the Ta-Co-Ni compound Ta₂CoNi (I4/mmm) was studied in ML-r²SCAN, where its absorption cross section per particle volume (C_abs/V) for a small sphere immersed in water, 700 to 1350 nm equals 3.88 μm²/μm³.

the La-Ni-Cu-Cd compound La₂Ni₃CuCd₄ (P4̄m2) was studied in ML-r²SCAN, where its interband contribution to ε_2 at 1.25 eV equals 23.9.